A fitted model's guesses for known or invented materials:

We ran ML-r²SCAN+rVV10 on Mg(0001) on KBr(110) (rock salt structure) and found that its interfacial spacing d is 3.08 angstrom.
When orthorhombic Fe1 Pd3 Sn4 [Cmce, orthorhombic] is calculated with ML-r²SCAN, the maximum local magnetic moment is 2.81 Bohr magnetons.
We ran ML-r²SCAN+U on rhombohedral Be1 Ca2 O6 W1 [R3, rhombohedral] and found that its zero-point energy correction is 72.6 meV/atom.
When LiMg2GaS4 [Pmn21] is calculated with ML-r²SCAN, of the electrons alone, at long wavelengths, the refractive index is 2.01.
When tetragonal Au2 Nb1 Sr5 [P4/mmm, tetragonal] is calculated with ML-r²SCAN, the minimum plasma frequency is 1.55 eV.
We ran ML-r²SCAN on TaMoRe2 [Fm-3m] and found that its elastic modulus is 367 GPa.
We ran ML-r²SCAN shifted to the HSE06 gap on trigonal Cs1 Ga1 O4 Si1 [P31c, trigonal] and found that its n(E ⊥ c) at 589 nm is 1.63.
We ran ML-r²SCAN on hexagonal Co2 Ge1 Sc1 [P6_3/mmc, hexagonal] and found that its saturation magnetisation μ_0M_s is 0.003 T.
When Ta2V2C3 [C2/m] is calculated with ML-r²SCAN, the Debye velocity is 4.22 km/s.
We ran ML-r²SCAN on hexagonal B5 Os3 Th2 [P6/mmm, hexagonal] (remark: probably metallic, and in good metals electrons carry most of the heat) and found that its minimum lattice contribution to the thermal conductivity is 1.14 W/(m K).
We ran ML-r²SCAN+rVV10 on the TiAl (101)/YPO4 (100) interface (remark: this method failed a lab check) and found that its contact angle θ is 122 deg.
When tetragonal Au1 B2 La1 Ni1 [I-4m2, tetragonal] is calculated with ML-r²SCAN, the interband ε2 at 0.5 eV is 51.
When monoclinic As1 Cr2 O12 P2 Te1 [C2/m, monoclinic] is calculated with ML-r²SCAN+U, the V/N is 11.9 Å3/atom.
We ran ML-r²SCAN+rVV10 on Sr2NI (10-14) with an InGaSb2 (001) [zincblende (100)] overlayer and found that its interface dipole Δ is 1.65 eV.
When BaFeSeO6 [P312] is calculated with ML-r²SCAN+U, the hydrostatic bulk modulus is 95 GPa.
We ran ML-r²SCAN on cubic Au2 Ca1 Sb3 [Im-3m, cubic] and found that its interband ε2 at 0.5 eV is 83.
When tetragonal La3 Se4 Te2 Tl3 [P4/n, tetragonal] is calculated with ML-r²SCAN+rVV10, the band gap pressure coefficient is -100 meV/GPa.
When HfGa6Ni4Cl30 [C2/c] is calculated with ML-HSE, the estimated minimum direct energy gap is 4.19 eV.
We ran ML-r²SCAN with HSE06 band edges on ZnTe (001) covered by HfRh3 (remark: this method failed a lab check) and found that its barrier height ΦBp is 0.61 eV.
When S on P's site in CaGa2P2 [R-3m] is calculated with ML-r²SCAN with HSE06 band edges (remark: further charges may be stable), the charge-state transition level (-/0) under the CBM is 0.04 eV.
We ran ML-r²SCAN on Na3Al3Sb2 [R-3m] (at 300 K) and found that its median phonon MFP for thermal transport is 10.9 nm.
We ran ML-r²SCAN on Sc2Ti7Al2Ge10 [I222] and found that its N(EF) is 0.422 per eV per atom.
When tetragonal Ca1 Sb1 Sr1 [P4/nmm, tetragonal] is calculated with ML-r²SCAN+rVV10, the V/N is 33.9 Å3/atom.
We ran ML-r²SCAN+rVV10 on Fm-3m PaN(111) on Pm-3m HfIr3(100), fit 3 and found that its ΔΦ (PaN relative to HfIr3) is -1.59 eV.